{"formula": "CoSi2(111)–ZrNCl monolayer interface", "xc": "ML-r2SCAN+rVV10", "unrelaxed work of separation [J/m²]": 0.27}
{"formula": "Ir(110)–phosphorene monolayer interface", "xc": "ML-r2SCAN+rVV10", "unrelaxed work of separation [J/m²]": 5.05}
{"formula": "ZrN(100)–MoSi2N4 monolayer interface", "xc": "ML-r2SCAN+rVV10", "unrelaxed work of separation [J/m²]": 0.74}
{"formula": "Sc(0001)–GaTe monolayer interface", "xc": "ML-r2SCAN+rVV10", "unrelaxed work of separation [J/m²]": 2.90}
{"formula": "Zn(10-10)–GeSe monolayer interface", "xc": "ML-r2SCAN+rVV10", "unrelaxed work of separation [J/m²]": 0.56}
{"formula": "Co(0001)–SnSe2 monolayer interface", "xc": "ML-r2SCAN+rVV10", "unrelaxed work of separation [J/m²]": 3.30}
{"formula": "Ru(10-10)–h-BN monolayer interface", "xc": "ML-r2SCAN+rVV10", "unrelaxed work of separation [J/m²]": 0.74}
{"formula": "monolayer SnS on VN(100)", "xc": "ML-r2SCAN+rVV10", "unrelaxed work of separation [J/m²]": 0.66}
{"formula": "monolayer WSSe (S side down) on Zn(0001)", "xc": "ML-r2SCAN+rVV10", "unrelaxed work of separation [J/m²]": 0.45}
{"formula": "TiS2–MoSSe monolayer (Se side down) interface", "xc": "ML-r2SCAN+rVV10", "unrelaxed work of separation [J/m²]": 0.30}
{"formula": "W(110)–GaSe monolayer interface", "xc": "ML-r2SCAN+rVV10", "unrelaxed work of separation [J/m²]": 1.78}
{"formula": "CoSi2(110)–MoSSe monolayer (Se side down) interface", "xc": "ML-r2SCAN+rVV10", "unrelaxed work of separation [J/m²]": 0.59}
{"formula": "monolayer WSe2 on Zn(0001)", "xc": "ML-r2SCAN+rVV10", "unrelaxed work of separation [J/m²]": 0.43}
{"formula": "monolayer WSSe (Se side down) on HfN(100)", "xc": "ML-r2SCAN+rVV10", "unrelaxed work of separation [J/m²]": 0.98}
{"formula": "Tl(0001)–SnSe monolayer interface", "xc": "ML-r2SCAN+rVV10", "unrelaxed work of separation [J/m²]": 0.54}
{"formula": "monolayer MoSi2N4 on Ag(111)", "xc": "ML-r2SCAN+rVV10", "unrelaxed work of separation [J/m²]": 0.45}
{"formula": "Nb2CS2–MoSe2 monolayer interface", "xc": "ML-r2SCAN+rVV10", "unrelaxed work of separation [J/m²]": 0.37}
{"formula": "NiSi2(110)–GaSe monolayer interface", "xc": "ML-r2SCAN+rVV10", "unrelaxed work of separation [J/m²]": 0.33}
{"formula": "ZrSiTe–ZrSe2 monolayer interface", "xc": "ML-r2SCAN+rVV10", "unrelaxed work of separation [J/m²]": 0.27}
{"formula": "Pd(111)–WSi2N4 monolayer interface", "xc": "ML-r2SCAN+rVV10", "unrelaxed work of separation [J/m²]": 0.62}
{"formula": "monolayer WSe2 on Mo(110)", "xc": "ML-r2SCAN+rVV10", "unrelaxed work of separation [J/m²]": 1.32}
{"formula": "TiN(110)–PbI2 monolayer interface", "xc": "ML-r2SCAN+rVV10", "unrelaxed work of separation [J/m²]": 1.61}
{"formula": "CoSi2(111)–arsenene monolayer interface", "xc": "ML-r2SCAN+rVV10", "unrelaxed work of separation [J/m²]": 0.79}
{"formula": "monolayer TiS3 on IrTe2", "xc": "ML-r2SCAN+rVV10", "unrelaxed work of separation [J/m²]": 0.33}
{"formula": "Ga(010)–GaTe monolayer interface", "xc": "ML-r2SCAN+rVV10", "unrelaxed work of separation [J/m²]": 0.41}
{"formula": "ZrTe2–Sb2Te3 monolayer interface", "xc": "ML-r2SCAN+rVV10", "unrelaxed work of separation [J/m²]": 0.26}
{"formula": "ZrC(100)–BiOCl monolayer interface", "xc": "ML-r2SCAN+rVV10", "unrelaxed work of separation [J/m²]": 0.39}
{"formula": "Bi(01-12)–h-BN monolayer interface", "xc": "ML-r2SCAN+rVV10", "unrelaxed work of separation [J/m²]": 0.27}
{"formula": "monolayer GaS on TiN(110)", "xc": "ML-r2SCAN+rVV10", "unrelaxed work of separation [J/m²]": 1.87}
{"formula": "Ca2N–α-In2Se3 monolayer (octahedral In down) interface", "xc": "ML-r2SCAN+rVV10", "unrelaxed work of separation [J/m²]": 2.81}
{"formula": "monolayer ZrS3 on Ti(10-11)", "xc": "ML-r2SCAN+rVV10", "unrelaxed work of separation [J/m²]": 6.77}
{"formula": "monolayer PtS2 on Ni(111)", "xc": "ML-r2SCAN+rVV10", "unrelaxed work of separation [J/m²]": 1.77}